Estimates, from a fitted model

# ML-estimated average atomic volume [Å^3]; ML-estimated formation enthalpy [eV/atom]; ML-estimated Debye temperature θ_D [K]
OMo$_3$S$_7$I$_6$ 29, -0.46, 150
Ca$_2$BHC$_2$ 13.5, -0.49, 500
P-1 HfK4S4 30, -1.62, 200
Sr$_2$HTa$_7$O$_{14}$ 12.2, -2.79, 400
Dy$_{0.29}$Yb$_{0.71}$FeO$_3$ 11.2, -2.77, 470
SrGe4S9 24, -0.74, 260
Si$_4$P$_2$H$_2$Cl$_4$O (No. 113) 22, -0.93, 220
H$_6$RuC$_3$SO$_3$ 11.2, -0.48, 250
Ba4Gd2Ga2In2Se13 29, -1.63, 200
SrVSi 23, -0.40, 310
BaSi$_2$SnO$_7$ 14.0, -2.93, 470
CeRb$_3$F$_6$ 22, -3.49, 220
As2 Eu3 Lu1 Rb1 Se10 27, -1.35, 180
SrCaCo(AsO$_4$)$_2$ 13.3, -2.23, 410
K4ErCo3O12 (No. 204) 15.2, -1.55, 300
NaZnFe$_2$As$_3$O$_{12}$ 12.6, -1.66, 450